Approximate values from a learned model for known or invented materials (not first-principles results).

Within ML-r2SCAN+rVV10, CaMgSe2 (space group R3m, #160) (remark: without LO-TO splitting) is found to have a highest phonon wavenumber at q = 0 (without LO–TO splitting) of 280 cm-1.
LaAg2SnSe4 (space group P2/m, #10) was studied in ML-r2SCAN, where its electrical resistivity at 300 K equals 90 uOhm cm.
Within ML-r2SCAN+rVV10, Sr4Sb2O (space group I-42d, #122) is found to have an average LTC at room temperature excluding isotope scattering, from r2SCAN Boltzmann transport calculations of 1.5 W/m·K.
amorphous boron silicon lanthanum oxynitride (Si/(B+Si+La) = 0.33, La/(B+Si+La) = 0.26, N/(N+O) = 0.24) was studied in ML-r2SCAN+rVV10 (remark: a learned potential made the glass), where its mass per unit volume equals 3.7 g/cm³.
Al(AsO3)3(10-10) surface (space group P6_3, #173) was studied in ML-r2SCAN, where its ionization potential (IP) equals 8.4 eV.
Arsenic-site germanium in K3Al2As3 (space group P2_1/m, #11) was studied in ML-HSE06 (remark: further charges may be stable), where its acceptor ionization energy (0/-) equals 0.6 eV.
RbTeOF3 (space group P4_2/n, #86) was studied in ML-r2SCAN (remark: without LO-TO splitting), where its highest phonon wavenumber at q = 0 (without LO–TO splitting) equals 726 cm-1.
NaSr2Mg2ScN4 (space group P2_1/c, #14) was studied in ML-HSE06, where its predicted bandgap equals 2.9 eV.